Learned estimates of DFT results (not first-principles results)

Calculations on C8 Cu6 Ni2 Ta3 Zr1 (P6̄2m) with ML-r²SCAN yield a magnetic moment per atom of 0.000 μB/atom.
With ML-HSE06+D3, we obtain for Cu2 S1 Se3 Si1 Zn1 (Cm) a magnetic moment per atom of 0.000 μB/atom.
With ML-r²SCAN, we obtain for Au3 La3 Zn1 (C2/m) a magnetic moment per atom of 0.002 μB/atom.
With ML-r²SCAN, we obtain for Ag1 Mn1 Te4 Zn2 (I4̄2m) a magnetic moment per atom of 0.552 μB/atom.
Calculations on Bi1 Na3 O4 (P2/c) with ML-r²SCAN yield a magnetic moment per atom of 0.000 μB/atom.
With ML-r²SCAN+U, we obtain for MnCr2SnO6 (R3) a magnetic moment per atom of 0.021 μB/atom.
With ML-r²SCAN, we obtain for O64 S1 Sn15 Sr24 (R3m) a magnetic moment per atom of 0.000 μB/atom.
With ML-r²SCAN+rVV10, we obtain for Mn1 Ni2 Te3 (P1) a magnetic moment per atom of 0.132 μB/atom.